Surrogate-model predictions

- sapphire (Al2O3), yttrium at an aluminum site beside a phosphorus atom occupying an oxygen site: surrogate HSE06 binding energy (positive if they attract) (P_O(+5) + Y_Al(0) → P_O–Y_Al(+5)) 1.27 eV
- cubic Y2O3, complex of Na in place of one Y atom and a Sb_Y substitution: ML-estimated HSE06 pair binding energy (Na_Y(-2) + Sb_Y(0) → Na_Y–Sb_Y(-2)) 0.23 eV